Estimates, from a fitted model

compound | ML-estimated high-frequency dielectric constant
Ga0.09In0.91P: 9.3
Al0.9In0.1N: 4.34
TmVS4: 7.3
Al1.05Ga0.95O3: 3.33
BrCl5: 3.73
ScH3I3N: 4.07
SnP2Se6: 8.6
NiRu0.57Mn0.43TeO6: 5.4